Surrogate-model predictions

{"compound": "rutile GeO2", "space_group": "P42/mnm", "system": "nearest-neighbour pair of F at a site normally held by O and interstitial Ni", "method": "ML-predicted HSE06", "remark": "shallow levels aren't counted", "thermodynamic charge transition level (+3/+2) from the valence band [eV]": 1.41}
{"compound": "Si2N2O", "space_group": "Cmc21", "system": "0 state of Sn on interstitial sites, orthorhombic", "method": "ML-r2SCAN", "diffusion barrier [eV]": 0.83}
{"compound": "diamond-cubic Ge", "space_group": "Fd-3m", "system": "Te_Ge-Li_i complex", "method": "surrogate HSE06", "remark": "shallow levels aren't counted", "location of ε(+3/+1) above the valence band edge [eV]": 0.44}
{"compound": "4H-SiC", "system": "Sr on the Si sublattice with Ge on the Si sublattice as its nearest neighbour", "method": "estimated HSE06", "fixed-charge binding energy (q = -2) [eV]": -0.12}
{"compound": "BAs", "space_group": "F-43m", "system": "N migration by the interstitial mechanism, zinc-blende, charge +3", "method": "estimated r2SCAN", "hopping barrier for long-range diffusion [eV]": 1.69}
{"compound": "α-GaN", "system": "first-neighbour pair formed by one Ti atom in place of a host Ga atom and B occupying one Ga site", "method": "estimated HSE06", "reaction energy gain for B_Ga(0) + Ti_Ga(+1) → B_Ga–Ti_Ga(+1) [eV]": 0.09}
{"compound": "wurtzite ZnO", "system": "first-neighbour pair formed by one B atom in place of a host Zn atom and substitutional P on the O site", "method": "ML-predicted HSE06", "energy lowering upon pairing, B_Zn(+1) + P_O(+3) → B_Zn–P_O(+4) [eV]": 0.56}
{"compound": "silicon", "system": "C_Si + V_Si complex, q = +1", "method": "surrogate HSE06", "migration energy [eV]": 2.81}
{"compound": "GaSb-I", "system": "N interstitial beside Al on the Ga site", "method": "surrogate HSE06", "remark": "shallow levels aren't counted", "transition level above valence band (+1/-1) [eV]": 0.16}
{"compound": "anatase TiO2", "system": "yttrium in place of one titanium atom beside lanthanum in place of one titanium atom", "method": "ML-predicted HSE06", "binding energy (positive if they attract) (La_Ti(+1) + Y_Ti(0) → La_Ti–Y_Ti(+1)) [eV]": 0.29}
{"compound": "monoclinic HfO2", "system": "Ta occupying one Hf site paired with the Na interstitial at nearest-neighbour distance", "method": "surrogate HSE06", "binding energy of the complex formed via Ta_Hf(+1) + Na_i(+1) → Ta_Hf–Na_i(+2) [eV]": -0.11}
{"compound": "cubic BN", "system": "C in place of one B atom paired with a Mo atom occupying a B site", "method": "estimated HSE06", "energy lowering upon pairing, C_B(+1) + Mo_B(+1) → C_B–Mo_B(+2) [eV]": -0.36}
{"compound": "α-quartz SiO2", "space_group": "P3221", "system": "interstitial Cr beside a Fe_Si substitution", "method": "ML-estimated HSE06", "binding energy (positive if they attract) (Fe_Si(-1) + Cr_i(+2) → Fe_Si–Cr_i(+1)) [eV]": 3.22}
{"compound": "β-Ga2O3", "system": "nearest-neighbor pair of nitrogen at an oxygen site and substitutional aluminum on the gallium sublattice", "method": "ML-estimated HSE06", "remark": "shallow levels aren't counted", "E(+3/+2) − E_VBM [eV]": 0.88}
{"compound": "monoclinic ZrO2", "system": "complex of S substituting for O and W in place of one Zr atom", "method": "ML-predicted HSE06", "stabilization energy of the pair in S_O(0) + W_Zr(0) → S_O–W_Zr(0) [eV]": 0.49}
{"compound": "tetragonal SrTiO3", "system": "1NN complex of Mg at a site normally held by Ti with the Mo-on-Sr substitution", "method": "ML-predicted HSE06", "energy gain upon Mg_Ti(-2) + Mo_Sr(+4) → Mg_Ti–Mo_Sr(+2) [eV]": 0.6}
{"compound": "β-Si3N4", "system": "Hf_Si substitution next to a vacancy on the nitrogen site", "method": "ML-HSE06", "fixed-charge binding energy for Hf_Si(0) + v_N(+1) → Hf_Si–v_N(+1) [eV]": 1.27}
{"compound": "In2O3", "system": "Sr_In-V_In pair, q = -4, bixbyite", "method": "estimated r2SCAN", "diffusion barrier [eV]": 2.3}
{"compound": "sphalerite ZnSe", "system": "Mg_Zn-Zr_Zn pair", "method": "estimated HSE06", "binding energy (positive if they attract) (Fermi level at the valence band's top) [eV]": 0.08}
{"compound": "zinc-blende GaAs", "space_group": "F-43m", "system": "Be on Ga's site next to Mo on Ga's site", "method": "estimated HSE06", "remark": "shallow levels aren't counted", "transition level above valence band (0/-1) [eV]": 1}
{"compound": "Hf0.5Zr0.5O2 in hafnia's polar orthorhombic form, with Hf and Zr in alternate (001) planes", "system": "interstitial F next to interstitial Hf", "method": "ML-predicted HSE06", "binding energy (positive if they attract) (between neutral defects) [eV]": 3.86}
{"compound": "cassiterite (SnO2)", "system": "F on O's site next to P on Sn's site", "method": "ML-predicted HSE06", "binding energy for all-neutral constituents [eV]": 0.09}
{"compound": "SiGe, ordered as zinc blende (the real alloy is random)", "system": "Al_Ge-Sb_Si pair", "method": "ML-HSE06", "energy gain upon Al_Ge(-1) + Sb_Si(+1) → Al_Ge–Sb_Si(0) [eV]": 0.58}
{"compound": "InGaZnO4", "space_group": "P2/m", "system": "nearest-neighbor pair of an extra, interstitial fluorine atom and magnesium in place of one gallium atom, an ordered alloy", "method": "ML-HSE06", "neutral binding energy [eV]": 0.98}